Calculated results with some random noise added

zinc-blende cadmium telluride, Cd monovacancy next to a P atom occupying a Te lattice site by approximate HSE06 (remark: the host may rearrange around P_Te–v_Cd(-1); P_Te–v_Cd can rearrange into a lower defect) => transition level below conduction band (-1/-2) 0.88 eV
sphalerite zinc telluride, N atom occupying a Te lattice site next to a N atom occupying a Te lattice site by approximate HSE06 => binding energy (positive if they attract) (Fermi level at mid-gap) -0.72 eV
low quartz (silica), F atom occupying an O lattice site next to a C atom occupying an O lattice site by approximate HSE06 (remark: the host may rearrange around C_O–F_O(+3); C_O–F_O(+3) may not be converged) => binding energy (positive if they attract) (Fermi level at the valence band's top) -1.26 eV
2H-tungsten disulfide, Nb atom occupying a W lattice site next to a N atom occupying a S lattice site by approximate HSE06 => transition level below conduction band (0/-1) 1.06 eV
GaAs (gallium arsenide) [F$\bar{4}$3m], V$_\text{Ga}$-mediated Si$_\text{Ga}$ diffusion, zinc-blende, 2- charge state by approximate r2SCAN => migration barrier (in all three dimensions) 2.67 eV
HfZrO$_4$ (HZO) [Pc], interstitial H, alloy in an ordered configuration by approximate HSE06 => transition level above valence band (+1/-1) 4.01 eV
rutile titanium dioxide [P4$_2$/mnm], interstitial H next to an O monovacancy by approximate HSE06 (remark: sensitive to the host's soft mode; v_O–H_i(+3) may not be converged) => binding energy (positive if they attract) (v_O(+2) + H_i(+1) → v_O–H_i(+3)) 0.2 eV
β-silicon nitride [P6$_3$/m], P atom occupying a Si lattice site next to an O atom occupying a N lattice site by approximate HSE06 (remark: the host may rearrange around O_N(0)) => binding energy (positive if they attract) (between neutral defects) 4.64 eV
diamond cubic Si [Fd-3m], interstitial Mn by approximate HSE06 => transition level below conduction band (+1/0) 0.11 eV
3C-silicon carbide, antisite C on the Si sublattice next to antisite C on the Si sublattice by approximate HSE06 => binding energy (positive if they attract) (Fermi level at the valence band's top) 0.3 eV
rhombohedral LaAlO3 [R-3c], vacancy of La next to a vacancy of O by approximate HSE06 => transition level below conduction band (+1/0) 4.6 eV
β-gallium oxide [C2/m], Fe atom occupying a Ga lattice site next to a C atom occupying an O lattice site by approximate HSE06 => binding energy (positive if they attract) (Fermi level at the conduction band's bottom) -0.4 eV